Estimated by a model fitted to DFT

P-1 Nb2Se9(001) on R-3m NaInSe2(10-14)
functional: ML-predicted r2SCAN+rVV10
ideal work of separation: 0.34 J/m2